Surrogate-model predictions

{"formula": "Hf0.5Zr0.5O2 in hafnia's polar orthorhombic form, with Hf and Zr in alternate (001) planes", "case": "complex of C at an O site and S substituting for O", "xc": "ML-HSE06", "binding energy (positive if they attract) (Fermi level at mid-gap) [eV]": 1.33}
{"formula": "LaAlO3", "sg": "R-3c", "case": "N atom at an interstitial site [+1], rhombohedral", "xc": "estimated r2SCAN", "kinetic barrier to long-range diffusion [eV]": 1.31}
{"formula": "YOF", "sg": "R-3m", "case": "interstitial As diffusion, rhombohedral, charge +3", "xc": "ML-estimated HSE06", "migration enthalpy [eV]": 1.83}
{"formula": "MgO", "sg": "Fm-3m", "case": "one Ca atom in place of a host Mg atom adjacent to P substituting for O", "xc": "ML-predicted HSE06", "energy released by the reaction Ca_Mg(0) + P_O(0) → Ca_Mg–P_O(0) [eV]": 0.07}
{"formula": "θ-Al2O3", "sg": "C2/m", "case": "Cr atom at an interstitial site beside Se substituting for O", "xc": "ML-predicted HSE06", "remark": "shallow levels aren't counted", "(+2/+1) level measured from the valence band maximum [eV]": 2.74}
{"formula": "wurtzite GaN", "sg": "P63mc", "case": "substitutional Ag on the Ga sublattice paired with Si replacing a Ga atom", "xc": "surrogate HSE06", "binding energy of the -1 complex [eV]": 1.08}
{"formula": "rutile SnO2", "case": "Mg_Sn-V_Sn complex", "xc": "ML-HSE06", "binding energy (positive if they attract) (Mg_Sn(-2) + v_Sn(0) → Mg_Sn–v_Sn(-2)) [eV]": 0.98}
{"formula": "SiC", "sg": "P63mc", "case": "mobile interstitial Zr with charge +1, 4H", "xc": "estimated r2SCAN", "migration enthalpy [eV]": 2.22}
{"formula": "bixbyite In2O3", "sg": "Ia-3", "case": "first-neighbour pair formed by S occupying one O site and Mn occupying one In site", "xc": "ML-HSE06", "defect-pair binding energy for Mn_In(0) + S_O(+2) → Mn_In–S_O(+2) [eV]": 0.79}
{"formula": "TiN", "sg": "Fm-3m", "case": "vacancy-mediated Ni diffusion, rock-salt, on N's site, paired with a vacancy of N", "xc": "ML-estimated r2SCAN", "rate-limiting migration barrier [eV]": 3.34}
{"formula": "WSe2", "sg": "P63/mmc", "case": "Hf migration by the interstitial mechanism, bulk 2H, charge 0", "xc": "ML-estimated HSE06", "long-range migration barrier [eV]": 1.66}
{"formula": "silicon", "case": "interstitial Li next to interstitial Na", "xc": "ML-HSE06", "binding energy of the neutral pair [eV]": 0}
{"formula": "zircon, ZrSiO4", "case": "nearest-neighbour configuration of Sr at a site normally held by Si and the Cl_O substitutional defect", "xc": "ML-HSE06", "remark": "shallow levels aren't counted", "ε(+1/0) referenced to the valence band edge [eV]": 1.86}
{"formula": "Cu2O", "sg": "Pn-3m", "case": "Mn interstitial carrying total charge +2, cuprite", "xc": "ML-estimated r2SCAN", "migration enthalpy [eV]": 0.5}
{"formula": "polar orthorhombic HfO2", "case": "substitutional Zr on the Hf site immediately neighbouring interstitial F", "xc": "ML-predicted HSE06", "fixed-charge binding energy for Zr_Hf(0) + F_i(+1) → Zr_Hf–F_i(+1) [eV]": 0.02}
{"formula": "HfSiO4", "sg": "I41/amd", "case": "Ba at a Hf site paired with a missing Si atom", "xc": "ML-predicted HSE06", "binding energy (positive if they attract) (Fermi level at mid-gap) [eV]": -0.99}
{"formula": "WS2", "sg": "P63/mmc", "case": "mobile interstitial Mo in the +1 charge state, bulk 2H", "xc": "ML-estimated HSE06", "migration barrier [eV]": 1.32}
{"formula": "zinc-blende InP", "case": "C_i interstitial beside Zr on the In site", "xc": "surrogate HSE06", "binding energy (Fermi level at the valence band's top) [eV]": -0.35}
{"formula": "monoclinic ZrO2", "case": "In substituting for Zr immediately neighbouring As on the O sublattice", "xc": "estimated HSE06", "remark": "shallow levels aren't counted", "transition level above valence band (0/-2) [eV]": 2.71}
{"formula": "beta-Ga2O3", "case": "nearest-neighbour pair of Hf on the Ga sublattice and one I atom in place of a host O atom", "xc": "ML-HSE06", "remark": "shallow levels aren't counted", "(+3/+2) level measured from the valence band maximum [eV]": 0.37}
{"formula": "In0.5Ga0.5As, with In and Ga in alternate (001) planes (the real alloy is mostly random)", "case": "B on Ga's site next to Cu on In's site", "xc": "ML-estimated HSE06", "binding energy evaluated at mid-gap [eV]": -0.02}
{"formula": "wurtzite BeO", "case": "Nb_Be-F_i pair", "xc": "estimated HSE06", "remark": "shallow levels aren't counted", "ε(+1/0) referenced to the valence band edge [eV]": 4.31}
{"formula": "ceria (CeO2)", "sg": "Fm-3m", "case": "interstitial chromium beside substitutional aluminum on the cerium sublattice", "xc": "surrogate HSE06", "remark": "shallow levels aren't counted", "ε(0/-1) − E_V [eV]": 3.28}
{"formula": "orthorhombic Si2N2O", "case": "one C atom in an interstitial position in the first coordination shell of Sn substituting for Si", "xc": "ML-estimated HSE06", "pair binding energy (Sn_Si(0) + C_i(0) → Sn_Si–C_i(0)) [eV]": 0.57}
{"formula": "alpha-quartz GeO2", "case": "Sc_Ge-V_Ge pair", "xc": "surrogate HSE06", "binding energy of the neutral pair [eV]": 2.4}
{"formula": "zinc-blende GaP", "case": "+4 state of the Hf interstitial", "xc": "estimated r2SCAN", "migration enthalpy [eV]": 2.36}
{"formula": "ZnO", "case": "complex of a vanadium interstitial defect and substitutional fluorine on the oxygen site", "xc": "ML-estimated DFT-HSE06", "remark": "shallow levels aren't counted", "(0/+2) CTL above the VBM [eV]": 2.43}
{"formula": "zinc-blende ZnSe", "case": "Cl on the Se site paired with Ge at a Zn site", "xc": "ML-estimated HSE06", "neutral complex dissociation energy [eV]": 0.67}
{"formula": "GaAs", "case": "Ba on interstitial sites carrying total charge +2, zinc-blende", "xc": "ML-estimated r2SCAN", "rate-limiting migration barrier [eV]": 1.39}
{"formula": "InGaZnO4", "sg": "P2/m", "case": "Ge on the Zn sublattice and F occupying one O site on neighbouring sites, an ordered alloy", "xc": "estimated HSE06", "equilibrium binding energy at the conduction band's bottom [eV]": -0.56}
{"formula": "molybdenite (MoS2)", "sg": "P63/mmc", "case": "V_S vacancy paired with an extra, interstitial Co atom", "xc": "ML-HSE06", "remark": "shallow levels aren't counted", "transition level above valence band (+1/0) [eV]": 0.17}
{"formula": "AlAs", "sg": "F-43m", "case": "interstitially diffusing Br, q = +1, zinc-blende", "xc": "ML-predicted HSE06", "migration barrier [eV]": 1.38}